Estimated by a model fitted to DFT

Task: estimate the ML-HSE06 result for a pair made of an aluminum dopant on a gallium site and a silicon dopant on an indium site in CuAu-type InGaAs2 (ordered alloy phase).
Answer: binding energy (positive if they attract) (Al_Ga(0) + Si_In(+1) → Al_Ga–Si_In(+1)) -0.02 eV

Q: What does ML-predicted HSE06 give for a pair made of an indium dopant on a zinc site and a magnesium dopant on a zinc site in wurtzite ZnO?
A: The binding energy (positive if they attract) (In_Zn(+1) + Mg_Zn(0) → In_Zn–Mg_Zn(+1)) is -0.01 eV.

Task: estimate the ML-HSE06 result for Zr on Ga's site next to interstitial P in zinc-blende GaP (space group F-43m).
Answer: binding energy (positive if they attract) (Zr_Ga(+1) + P_i(-1) → Zr_Ga–P_i(0)) 1.22 eV

Task: estimate the estimated HSE06 result for Zr on Al's site next to interstitial Fe in α-Al2O3 (space group R-3c).
Answer: binding energy (positive if they attract) (Zr_Al(-1) + Fe_i(0) → Zr_Al–Fe_i(-1)) 1.25 eV

Q: What does ML-predicted HSE06 give for a pair made of an indium dopant on a gallium site and an yttrium dopant on a gallium site in hexagonal GaN?
A: The binding energy (positive if they attract) (In_Ga(0) + Y_Ga(0) → In_Ga–Y_Ga(0)) is -0.05 eV.

Task: estimate the ML-predicted HSE06 result for a pair made of an yttrium dopant on a hafnium site and lithium at an interstitial site in monoclinic HfO2 (space group P21/c, #14).
Answer: binding energy (positive if they attract) (Y_Hf(-1) + Li_i(-1) → Y_Hf–Li_i(-2)) -0.02 eV

Task: estimate the ML-HSE06 result for a pair made of a strontium dopant on a beryllium site and a tantalum dopant on a beryllium site in wurtzite BeO.
Answer: binding energy (positive if they attract) (Sr_Be(0) + Ta_Be(0) → Sr_Be–Ta_Be(0)) 0.64 eV

Task: estimate the ML-estimated HSE06 result for a pair made of a substitutional platinum dopant and interstitial silicon in diamond cubic Si.
Answer: binding energy (positive if they attract) (Pt_Si(0) + Si_i(0) → Pt_Si–Si_i(0)) 2.51 eV

Task: estimate the estimated HSE06 result for a pair made of a germanium dopant on an aluminum site and a phosphorus dopant on a nitrogen site in wurtzite AlN.
Answer: binding energy (positive if they attract) (between neutral defects) 0.91 eV

Q: What does ML-estimated HSE06 give for a pair made of a substitutional platinum dopant and hydrogen at an interstitial site in Ge-I?
A: The binding energy (positive if they attract) (between neutral defects) is 1.52 eV.

Task: estimate the surrogate HSE06 result for B on Hf's site next to Re on Si's site in HfSiO4 (space group I41/amd).
Answer: binding energy (positive if they attract) (B_Hf(-1) + Re_Si(+3) → B_Hf–Re_Si(+2)) 2.07 eV

Task: estimate the ML-HSE06 result for a pair made of carbon at an interstitial site and hydrogen at an interstitial site in tetragonal SnO.
Answer: binding energy (positive if they attract) (between neutral defects) 1 eV

Task: estimate the ML-HSE06 result for a pair made of a fluorine dopant on an oxygen site and interstitial oxygen in α-quartz SiO2 (space group P3221, #154).
Answer: binding energy (positive if they attract) (F_O(+1) + O_i(-2) → F_O–O_i(-1)) 5.5 eV

Q: What does ML-estimated HSE06 give for a pair made of a germanium dopant on an indium site and hydrogen at an interstitial site in zinc-blende InP (space group F-43m, #216)?
A: The binding energy (positive if they attract) (Ge_In(+1) + H_i(-1) → Ge_In–H_i(0)) is 0.96 eV.

Task: estimate the surrogate HSE06 result for a pair made of a carbon dopant on a selenium site and a carbon dopant on a zinc site in zinc-blende ZnSe (space group F-43m, #216).
Answer: binding energy (positive if they attract) (C_Se(0) + C_Zn(+2) → C_Se–C_Zn(+2)) 1.46 eV

Task: estimate the ML-predicted HSE06 result for a pair made of a sulfur dopant on an arsenic site and a tungsten dopant on a gallium site in ZB GaAs.
Answer: binding energy (positive if they attract) (S_As(+1) + W_Ga(+1) → S_As–W_Ga(+2)) 0.01 eV